A fitted model's guesses for materials that may not exist (not simulated directly)

* Y3Ag4Ge4 [Immm]: ML-r2SCAN plasma frequency 3.02 eV
* HfTiAl₂ [P4/mmm]: ML-r2SCAN plasma frequency 4.74 eV
* Ba₃Pt₇In₂ [R3̄m]: ML-r2SCAN plasma frequency 3.06 eV
* La₁₁MgIn₆SiSn₂ [P4/mmm]: ML-r2SCAN plasma frequency 2.22 eV